Estimated by a model fitted to DFT

formula, space group, system, theory, remark, result
HfO2, P21/c, "Si migration by the vacancy mechanism, monoclinic, on O's site, paired with a vacancy of O, charge +2", ML-predicted r2SCAN, -, migration barrier 2.68 eV
cubic Y2O3, "Ia-3, no. 206", "nitrogen interstitial migration, bixbyite, q=-1", ML-r2SCAN, -, migration barrier 1.63 eV
hexagonal La2O3, -, complex formed by carbon on the lanthanum site and indium on the lanthanum site, ML-estimated HSE06, -, Eb (energy released on pairing) for (C_La–In_La) (q = -7) formed from C_La (q = -5) + In_La (q = -2) -0.29 eV
diamond (C), -, complex formed by germanium on a lattice site and yttrium on a lattice site, estimated HSE06, shallow levels aren't counted, charge-state transition level (-1/0) under the CBM 1.27 eV
monoclinic ordered Hf0.5Zr0.5O2, "Pc, no. 7", "complex formed by a vacant hafnium site and a vacant zirconium site, ordered alloy", ML-estimated HSE06, -, Eb (energy released on pairing) for (Vac_Hf–Vac_Zr) (q = -6) formed from Vac_Hf (q = -4) + Vac_Zr (q = -2) -0.13 eV
monoclinic ZrO2, P21/c, Ga on Zr's site next to a vacancy of Zr, estimated HSE06, shallow levels aren't counted, charge-state transition level (-5/-3) referenced to the VBM 2.34 eV
diamond cubic Si, Fd-3m, interstitial Cr next to interstitial Cu, surrogate HSE06, shallow levels aren't counted, charge-state transition level (0/+1) referenced to the VBM 1.07 eV
zinc-blende GaAs, F-43m, Sc on Ga's site next to Y on Ga's site, ML-estimated HSE06, -, Eb (energy released on pairing) for Fermi energy at mid-gap -0.01 eV
cubic SiC, "F-43m, no. 216", "manganese–vacancy pair moving on the carbon sublattice, 3C, q=0", estimated r2SCAN, -, migration barrier 5.13 eV
rutile GeO2, -, complex formed by lithium on the germanium site and beryllium at an interstitial site, ML-estimated HSE06, -, Eb (energy released on pairing) for (Li_Ge–Be_i) (q = -1) formed from Li_Ge (q = -3) + Be_i (q = +2) 3.78 eV
wurtzite GaN, P63mc, interstitial Be next to interstitial Ni, ML-estimated HSE06, shallow levels aren't counted, charge-state transition level (+3/+4) referenced to the VBM 0.06 eV
CuAu-I ordered In0.5Ga0.5As, "P-4m2, no. 115", "complex formed by aluminum on the indium site and zinc on the gallium site, ordered alloy", estimated HSE06, -, Eb (energy released on pairing) for (Al_In–Zn_Ga) (q = -1) formed from Al_In (q = 0) + Zn_Ga (q = -1) -0.01 eV
β-Ga2O3, C2/m, Mo on Ga's site next to interstitial Ga, surrogate HSE06, shallow levels aren't counted, charge-state transition level (+2/+3) referenced to the VBM 3.36 eV
cubic TiC, "Fm-3m, no. 225", "zirconium–vacancy pair moving on the carbon sublattice, rock-salt", ML-predicted r2SCAN, -, migration barrier 4.95 eV
α-Al2O3, "R-3c, no. 167", complex formed by fluorine on the oxygen site and copper at an interstitial site, surrogate HSE06, shallow levels aren't counted, charge-state transition level (-2/0) referenced to the VBM 7.57 eV
hexagonal BN, -, complex formed by sodium on the boron site and zirconium on the boron site, ML-HSE06, shallow levels aren't counted, charge-state transition level (0/+1) referenced to the VBM 1.51 eV